{"formula": "Cr2SeS2", "sg": "Immm", "xc": "ML-HSE06+D3", "predicted electronic band gap [eV]": 1.21}
{"formula": "RaLa2Ti5Sb2O19", "sg": "P21/c", "xc": "ML-GW (G₀W₀@r2SCAN)", "predicted electronic band gap [eV]": 4.63}
{"formula": "LiCuSe2", "sg": "Pna2_1, orthorhombic", "xc": "ML-hybrid DFT (HSE06)", "predicted electronic band gap [eV]": 0.10}
{"formula": "AlInGaSbS3", "sg": "Pnma", "xc": "ML-hybrid DFT (HSE06)", "predicted electronic band gap [eV]": 1.71}
{"formula": "MoTcBr7", "sg": "P-1, triclinic", "xc": "ML-hybrid DFT (HSE06)", "predicted electronic band gap [eV]": 1.66}
{"formula": "Sr2MgMoO6", "sg": "R-3, rhombohedral", "xc": "ML-hybrid DFT (HSE06)", "predicted electronic band gap [eV]": 3.60}
{"formula": "Hf16S31", "sg": "Fmm2", "xc": "ML-hybrid DFT (HSE06)", "predicted electronic band gap [eV]": 0.00}
{"formula": "Rb2CaV4O12", "sg": "P4/mmm", "xc": "ML-hybrid DFT (HSE06)", "predicted electronic band gap [eV]": 4.34}
{"formula": "Y6MnS8", "sg": "Fm-3m, cubic", "xc": "ML-hybrid DFT (HSE06)", "predicted electronic band gap [eV]": 0.00}
{"formula": "Pb2GaTaO6", "sg": "R3", "xc": "ML-hybrid DFT (HSE06)", "predicted electronic band gap [eV]": 4.04}
{"formula": "CdPdSeO6", "sg": "P-31c", "xc": "ML-hybrid DFT (HSE06)", "predicted electronic band gap [eV]": 3.19}
{"formula": "LiGa3Se5", "sg": "P1", "xc": "ML-hybrid DFT (HSE06)", "predicted electronic band gap [eV]": 2.67}
{"formula": "Rb2SI2Br4", "sg": "I4/m, tetragonal", "xc": "ML-hybrid DFT (HSE06)", "predicted electronic band gap [eV]": 1.79}
{"formula": "InCr2Se4", "sg": "C2/m, monoclinic", "xc": "ML-hybrid DFT (HSE06)", "predicted electronic band gap [eV]": 0.06}
{"formula": "Li7AlRu3F22", "sg": "P2_1, monoclinic", "xc": "ML-hybrid DFT (HSE06)", "predicted electronic band gap [eV]": 2.38}
{"formula": "Ga4Ge3", "sg": "P63/m", "xc": "ML-hybrid DFT (HSE06)", "predicted electronic band gap [eV]": 0.18}
{"formula": "Rb4CuH16Au3", "sg": "C2/c, monoclinic", "xc": "ML-HSEsol", "predicted electronic band gap [eV]": 3.28}
{"formula": "MnP-type RhAs", "xc": "ML-hybrid DFT (HSE06)", "predicted electronic band gap [eV]": 0.00}
{"formula": "CaMgPd2Mn2", "sg": "R-3m, rhombohedral", "xc": "ML-GW (G₀W₀@HSE06)", "predicted electronic band gap [eV]": 0.41}
{"formula": "Sr7Pr6Nd3Hf3SbO29", "sg": "P3m1, trigonal", "xc": "ML-hybrid DFT (HSE06)", "remark": "4f levels left out", "predicted electronic band gap [eV]": 4.96}
{"formula": "DyY3Zr13N20", "sg": "Cmcm, orthorhombic", "xc": "ML-hybrid DFT (HSE06)", "remark": "4f levels left out", "predicted electronic band gap [eV]": 0.00}
{"formula": "La2SnSe4", "sg": "I-42d, tetragonal", "xc": "ML-hybrid DFT (HSE06)", "predicted electronic band gap [eV]": 1.80}
{"formula": "HfTa2O7", "sg": "Cm", "xc": "ML-HSEsol", "predicted electronic band gap [eV]": 4.49}
{"formula": "In4Ga3Y3O12N2", "sg": "P-6m2, hexagonal", "xc": "ML-hybrid DFT (HSE06)", "predicted electronic band gap [eV]": 2.29}
{"formula": "LiNbGe3", "sg": "Pnma, orthorhombic", "xc": "ML-HSE06+D3", "predicted electronic band gap [eV]": 0.00}
{"formula": "Sr2BN2I", "sg": "P21/m", "xc": "ML-hybrid DFT (HSE06)", "predicted electronic band gap [eV]": 3.76}
{"formula": "SnReF6", "sg": "R3m", "xc": "ML-DD-r2SCANH with spin-orbit coupling", "predicted electronic band gap [eV]": 5.73}
{"formula": "Sc12BC2Se9", "sg": "Cmmm", "xc": "ML-hybrid DFT (HSE06)", "predicted electronic band gap [eV]": 0.00}
{"formula": "CsNaBe2I3BrCl2", "sg": "Pmma", "xc": "ML-GW (G₀W₀@r2SCAN)", "predicted electronic band gap [eV]": 6.54}
{"formula": "Fe6UO12", "sg": "R-3", "xc": "ML-hybrid DFT (HSE06)", "predicted electronic band gap [eV]": 2.93}
{"formula": "MgMnScO4", "sg": "R-3m, rhombohedral", "xc": "ML-hybrid DFT (HSE06)", "predicted electronic band gap [eV]": 2.70}
{"formula": "Sn4WSiO9", "sg": "I-4, tetragonal", "xc": "ML-hybrid DFT (HSE06)", "predicted electronic band gap [eV]": 3.14}